Crystal & Space group & System & Method & Result \\
\hline
Sr9Ca3Tc4N12O2 & R-3 & at 300 K & ML-r2SCAN & lattice heat diffusivity 1.46 mm²/s \\
RhIr3In4 & I4/mmm & - & ML-r2SCAN & reflectance at a wavelength of 450 nm 42.7 % \\
nickel tungstate (NiWO$_{4}$) & Imma & - & ML-r²SCAN+U & F$_{vib}$(600 K) -39 meV atom⁻¹ \\
magnesium orthovanadate (Mg$_{3}$V$_{2}$O$_{8}$) & Cmce & Li$_{Mg}$ defect & ML-r²SCAN, against HSE06's band edges & energy separation between the deepest defect level and the nearest band edge 1.01 eV \\